However they are worded, all statements below give machine-learned estimates of the named method's results, not calculations or measurements. Some random noise has been added.

When interstitial fluorine adjacent to interstitial tungsten in diamond-cubic germanium (Fd-3m) is treated with ML-estimated HSE06 hybrid DFT, the binding energy of the complex (neutral defects, energy released on pairing) is 0.66 eV.
Result for the Al3Sc(111)/C49-type titanium disilicide (001) junction incorporating S at a dose of 1.3e15 cm^-2 (remark: this method has passed no lab check, and failed one on pairs that react), ML-estimated r2SCAN+rVV10 level, work of separation (relaxed, with the impurity staying on whichever surface gives the lower energy): 1.7 J/m².
Applied to Nb on Mo's site next to interstitial Na in 2H-MoS2 (P63/mmc), ML-estimated HSE06 hybrid DFT gives the binding energy (positive if they attract) (between neutral defects) as 1.4 eV.
The segregation energy (best interface site versus semiconductor bulk, negative values favour pile-up) that ML-estimated r2SCAN meta-GGA assigns to Te at a site normally held by Si at the interface of hafnium silicate on silicon(001) (remark: an idealized interface; a learned potential made the glass) is -0.7 eV.
The ML-estimated HSE06 hybrid DFT result for the overall cluster binding energy (all species neutral, positive when more stable than the fully separated parts) of the vacancy-dopant cluster C2AlV in Si is about 2.3 eV.
The table lists the ML-estimated HSE06 hybrid DFT binding energy (positive if they attract) (between neutral defects) for the (Hf<sub>i</sub> + F<sub>i</sub>) complex in rutile TiO<sub>2</sub> as 3.67 eV.
This section concerns the Cu adatom captured by the Te monovacancy in molybdenum ditelluride monolayer, whose pair stabilization energy (energy saved by combining two neutral defects into a neutral complex) in ML-estimated HSE06 hybrid DFT is 2.1 eV.
For the binding energy of the added interstitial for diamond cubic Si (Fd-3m) containing a single F interstitial attached to a single Mg2V defect (remark: all defects neutral), the ML-estimated HSE06 hybrid DFT value is 2.9 eV.
We consider the ruthenium–hydrogen complex (Ru_i–H_O) in rutile TiO2, for which the ML-estimated HSE06 hybrid DFT binding energy E_b (neutral pair from neutral constituents, > 0 is attractive) is about 2.3 eV.
Based on ML-estimated r2SCAN meta-GGA, the segregation energy per atom (most stable interface position minus a position inside the semiconductor) for the scandium/germanium(110) interface with the Au_i defect (remark: an idealized interface) is estimated at -3.13 eV.
For the tin(100)/platinum silicide (111) interface after the addition of 12.8 atoms/nm² of B (remark: this method has passed no lab check, and failed one on pairs that react), the work of separation after relaxation expected from ML-estimated r2SCAN+rVV10 is about 1.3 J/m².
Applied to substitutional Se on the Mo site in the first coordination shell of Li at a site normally held by Te in molybdenum ditelluride monolayer (remark: all defects neutral), ML-estimated HSE06 hybrid DFT gives the defect-pair binding energy as about 2.68 eV.
For a vacancy whose nearest neighbours include one Be and two Bi in diamond-cubic Ge (Fd-3m), ML-estimated HSE06 hybrid DFT gives the total complex binding energy (summed formation energies of the neutral constituents minus that of the neutral cluster) as 4.6 eV.
Density functional theory with ML-estimated HSE06 hybrid DFT puts the association energy (energy released on pairing, with all species neutral) for a single Pt adatom paired with the Hf adatom at nearest-neighbour distance in molybdenum disulfide monolayer at about 2.6 eV.
